Hf2Al3Si2Au3 (Cmcm)
functional: ML-r²SCAN
E_coh: 4.78 eV per atom